formula, space group, method, remark, highest zone-center phonon [cm-1]
tetragonal Ca4AsPS, "I4mm, tetragonal", ML-r²SCAN, without LO-TO splitting, 352
BaAg2MnP2O8, P-3, ML-r2SCAN+U, without LO-TO splitting, 1090
Ba3USb2O6, P4mm, ML-r2SCAN+U, without LO-TO splitting, 637
orthorhombic Na2SiO3, "Pnma, orthorhombic", ML-r²SCAN, without LO-TO splitting, 1062